The numbers that follow are not calculations or measurements: all are machine-learned estimates of what the specified method would give. Some random noise has been added.

Question: For a defect pair in SiGe (F-43m) with the Au interstitial next to interstitial vanadium, what is the neutral-pair binding energy (positive when the pair is more stable than its separate neutral parts) in ML-HSE06? Answer: 1.48 eV.
The ML-HSE06 number for the pair binding energy of the W interstitial as a nearest neighbour of the Al_Si substitutional defect in SiGe (remark: all defects neutral) is 1.1 eV.
When W at a site normally held by Ge as a nearest neighbour of the Mn interstitial in SiGe, ordered as zinc blende (the real alloy is random) (remark: all defects neutral) is treated with ML-HSE06, the pairwise binding energy is 1.9 eV.
Method: ML-HSE06; property: stepwise interstitial binding energy; structure: the Nb interstitial held at a dopant-vacancy complex of composition SbV in Si (Fd-3m) (remark: all defects neutral); value: 2.58 eV.
Note on a complex of a single Pd atom replacing Ge and the Fe_i defect at nearest-neighbour separation in SiGe, ordered as zinc blende (the real alloy is random): pair binding strength (energy by which the neutral pair lies below its separate neutral constituents) with ML-HSE06 is 1.40 eV.
Q: What is the ML-HSE06 pair binding energy (energy of the isolated neutral defects minus that of the neutral pair) for a pair of adjacent defects in germanium comprising substitutional Al on the Ge site and Cd substituting for Ge? A: about 0.4 eV.
In the case of the 1NN complex of a substitutional Ru atom with the S_Ge substitutional defect in Ge, the neutral-pair binding energy (positive when the pair is more stable than its separate neutral parts) from ML-HSE06 is 1.7 eV.
The full dissociation energy (cost of separating the cluster into a vacancy and individual dopants, all neutral) obtained with ML-HSE06 for the Al2BeV complex in Ge (Fd-3m) is 1.6 eV.
According to ML-HSE06, the binding energy (cost of moving the two defects far apart, all species neutral) for a defect pair in SiGe, ordered as zinc blende (the real alloy is random) with the Ru_i defect next to Sr at a site normally held by Si equals about 2.26 eV.
